Output of a DFT surrogate for known or invented materials (not first-principles results):

HfTe2/monolayer WSSe (Se side down) by ML-r2SCAN+rVV10 with HSE06 band edges (remark: this method failed a lab check) => n-type SBH 1.53 eV
Sb (01-12)/monolayer GeS by ML-r2SCAN+rVV10 with HSE06 band edges (remark: this method failed a lab check) => n-type SBH 1.14 eV
Au (100)/monolayer MoSSe (S side down) by ML-r2SCAN+rVV10 with HSE06 band edges (remark: this method failed a lab check) => n-type SBH 0.51 eV
Al (110)/monolayer Bi2Se3 by ML-r2SCAN+rVV10 with HSE06 band edges (remark: this method failed a lab check) => n-type SBH -0.85 eV
In (101)/monolayer SnSe2 by ML-r2SCAN+rVV10 with HSE06 band edges (remark: this method failed a lab check) => n-type SBH 0.03 eV
Cd (0001)/monolayer arsenene by ML-r2SCAN+rVV10 with HSE06 band edges (remark: this method failed a lab check) => n-type SBH 0.49 eV
VTe2/monolayer ZrS2 by ML-r2SCAN+rVV10 with HSE06 band edges (remark: this method failed a lab check) => n-type SBH 0.27 eV
monolayer BiOCl on Ir(100) by ML-r2SCAN+rVV10 with HSE06 band edges (remark: this method failed a lab check) => n-type SBH -0.01 eV